Surrogate-model predictions for known or invented materials:

We ran ML-r²SCAN+rVV10 on Sn2SiSe4 (space group P21/m) and found that its E_form is -0.5 eV atom⁻¹.